Throughout this document, values are a machine-learned model's estimates of what the named functional would produce, not calculations or measurements. Some random noise has been added.

Density functional theory with surrogate DFT (r2SCAN) puts the segregation energy per dopant atom for a single Sb atom replacing Si at an interface site in the Bi/Si (111) stack (remark: an idealized interface) at about -1.1 eV.
Checked the surrogate DFT (r2SCAN) segregation energy (minimum dopant energy over interface sites minus its energy within the semiconductor) for the As-on-Ge substitution at an interface site in the Sr/Ge (111) stack (remark: an idealized interface) and got -1.32 eV.
Next is Sc at an interstitial site at the interface that Ge (001) forms with Bi (remark: an idealized interface), where surrogate DFT (r2SCAN) puts the bulk-to-interface transfer energy (dopant energy at the best interface site minus that in the semiconductor) at -1.3 eV.
Density functional theory with surrogate hybrid DFT (HSE06) puts the binding energy of the complex for neutral defects (positive = bound) for F on Si's site next to Hf on Si's site in zinc-blende SiGe (F-43m, an ordered alloy) at about 2.0 eV.
[surrogate hybrid DFT (HSE06)] The complex binding energy (sum of the two neutral formation energies minus that of the neutral pair) for the first-neighbour pair formed by the Te_S substitutional defect and an adsorbed Ni atom in ML MoS2 is 0.2 eV.
Surrogate DFT (r2SCAN) | Mg on a host lattice site at the boundary between Si (001) and a film of Rh3Se8 (remark: an idealized interface) | interface segregation energy | about -3.8 eV
For Ni at a substitutional site neighboring Mo at a substitutional site in diamond cubic silicon, surrogate hybrid DFT (HSE06) gives the binding energy (neutral defects, energy cost of separating the pair) as 0.55 eV.
In the surrogate DFT (r2SCAN) description of a substitutional In atom at the plane of contact between V3Si and Ge (110) (remark: an idealized interface), the segregation energy is -1.0 eV.
Method: surrogate hybrid DFT (HSE06); property: binding energy of the added interstitial; structure: interstitial N held at a monovacancy with four As substituted in its first shell in diamond-cubic germanium (remark: all defects neutral); value: 0.4 eV.
Here the binding energy of the complex (energy cost of separating the pair) for neutral defects for a Re substitutional on Hf next to a Li substitutional on Zr (Re_{Hf}–Li_{Zr}) in HfZrO4 (Pc, long-range-ordered alloy) is given by surrogate hybrid DFT (HSE06) as about 2.59 eV.
Within surrogate DFT (r2SCAN), the minimum segregation energy (interface minus semiconductor interior, at the most favourable site) for a single W interstitial at the plane of contact between LaGe and Si (001) (remark: an idealized interface) comes to -1.52 eV.
The surrogate hybrid DFT (HSE06) binding energy of the complex (neutral pair from neutral constituents, positive means attraction) for the Ptᵢ–Ba(Ga) center in zinc-blende GaSb (#216) is about 1.7 eV.
Applied to a film of Bi (0001) on N-terminated TaN (10-12) (tungsten carbide structure) with B at 2.33 monolayer coverage at the interface (remark: not checked against measurements), surrogate DFT (r2SCAN) gives the relaxed interfacial work of separation as 0.1 J/m².
In the case of the Bi (arsenic type)/Si (001) interface with Nb at an interstitial site (remark: an idealized interface), the segregation energy (dopant energy at the best interface site minus that inside the semiconductor) from surrogate DFT (r2SCAN) is about -0.1 eV.
